Calculated results with some random noise added

## C, N_C-V_C pair, q = -1, diamond-cubic, unpaired electrons: 2
approximate HSE06 results
remark: If the spin changes on the way, to 0 unpaired electrons, the barrier in r2SCAN could be as low as 5.76 eV; If the spin changes on the way, to 0 unpaired electrons, the barrier in HSE06 could be as low as 6.05 eV, or lower if opposite spins part
migration enthalpy (in all three dimensions): 6.74 eV

## SrTiO3 (space group I4/mcm), interstitial Sb atoms in charge state +3, tetragonal
approximate r2SCAN results
remark: At the highest saddle the closed shell isn't the lowest electronic state
migration enthalpy (in all three dimensions): 2 eV

## GeO2, interstitially diffusing Na in the +1 charge state, rutile
approximate r2SCAN results
activation energy for migration (along [0 0 1]): 0.16 eV

## CaF2, Co_i in charge state +1, fluorite-type, unpaired electrons: 2
approximate HSE06 results
activation energy for migration (in all three dimensions): 1.83 eV

## WS2, P interstitial with charge -1, bulk 2H
approximate r2SCAN results
migration enthalpy (within the (0 0 1) plane): 2.51 eV

## Al, Pt(Al) diffusing via V(Al), fcc
approximate r2SCAN results
migration barrier (in all three dimensions): 1.66 eV

## rutile TiO2, Ge_Ti bound to a nearest-neighbour Ti vacancy, q = -4
approximate HSE06 results
hopping barrier for long-range diffusion (along [0 0 1]): 1.44 eV

## BAs (space group F-43m), As-site P with an adjacent As vacancy in the +1 charge state, zinc-blende
approximate r2SCAN results
remark: r2SCAN's barrier changed by +0.53 eV from the smaller supercell to the larger, so it may not be converged in the cell's size; The final single points moved r2SCAN's barrier by -0.16 eV, so it depends on the k-points, or on which electronic state a run finds; In r2SCAN the search met a form with two or more host atoms on other elements' sites, 4.3 eV under the path's top; In r2SCAN a state with 2 unpaired electrons is lower at the lowest form or the saddle, and no path was calculated in it
hopping barrier for long-range diffusion (in all three dimensions): 5.87 eV

## bixbyite Y2O3, interstitial S [+2]
approximate r2SCAN results
migration barrier (in all three dimensions): 1.17 eV

## GaP, Mo(i)(0), zinc-blende
approximate r2SCAN results
remark: If the spin changes on the way, to 4 unpaired electrons, the barrier in r2SCAN could be as low as 1.72 eV; If the spin changes on the way, to 4 unpaired electrons, the barrier in HSE06 could be as low as 1.74 eV; If the spin changes on the way, to 2 unpaired electrons, the barrier in r2SCAN in the smaller cell could be as low as 2.10 eV
diffusion barrier (in all three dimensions): 2.27 eV

## SiC (space group F-43m), B migration by the interstitial mechanism, 3C, charge +3
approximate r2SCAN results
activation energy for migration (in all three dimensions): 3.2 eV

## BN, interstitially diffusing Ar with charge 0, hexagonal
approximate r2SCAN results
hopping barrier for long-range diffusion (within the (0 0 1) plane): 0.01 eV